In0.9375Ga0.0625P/Hg0.375Mg0.625S0.8125Te0.1875 on Hg0.0625Cd0.9375S(001)
functional: ML-HSE06 with spin–orbit coupling
remark: this method failed a lab check
ΔEv (In0.9375Ga0.0625P relative to Hg0.375Mg0.625S0.8125Te0.1875): 0.47 eV

rhombohedral aluminum fluoride (11-20) contacted by rhombohedral antimony(0001)
functional: ML-r2SCAN+rVV10 with HSE06 band edges
remark: this method failed a lab check
φBn: 1.47 eV

dititanium nitride/indium phosphide (001) interface
functional: ML-r2SCAN with HSE06 band edges
remark: this method failed a lab check
φBn: 0.35 eV

Al2SiS4F2(100) surface (space group Pnma, No. 62), from the bulk band edges
functional: ML-hybrid DFT (HSE06)
E_vac − E_VBM: 8.21 eV

IrBeB3 (space group F-43m, No. 216)
functional: ML-r2SCAN and r2SCAN+rVV10
high-frequency dielectric constant ε∞: 25.0

GaAs0.875Sb0.125/In0.3125Al0.6875As heterostructure, (001) orientation, at the in-plane lattice constant of Zn0.625Cd0.375Se
functional: ML-HSE06 with spin–orbit coupling
remark: this method failed a lab check
ΔEc (In0.3125Al0.6875As relative to GaAs0.875Sb0.125): 0.53 eV

W dissolved in Al at 900 K
functional: ML-DFT (r2SCAN)
Gibbs energy of GB segregation: -0.34 eV

W2HfN3(10-12) surface (space group P-3m1, No. 164)
functional: ML-DFT (r2SCAN)
work function Φ: 3.53 eV